ML estimates for materials that may not exist (not simulated directly)

| formula | space group | case | theory | remark | result |
|---|---|---|---|---|---|
| trigonal PtO2 | P-3m1, trigonal | N at the O position | an ML model of the study of a defect (r2SCAN+rVV10, against HSE06's band edges) | further charges may be stable | defect formation energy at mid-gap under the most favorable growth conditions 3.23 eV |
| amorphous Se59S22Ge15Ag4 | - | - | ML-r2SCAN with HSE06's shift | a learned potential made the glass; this method failed a lab check | estimated Tauc-plot optical bandgap 1.51 eV |